Neural-network predictions for possibly hypothetical materials (not calculations)

Calculations on a Ta/4H-SiC(0001) Schottky contact with ML-r2SCAN with HSE06 band edges (remark: this method failed a lab check) yield an Ec − EF at the interface of 0.8 eV. With ML-r2SCAN, we obtain for the (20-25) surface of Zr3C2Sb2 (R-3m) a WF of 4.2 eV.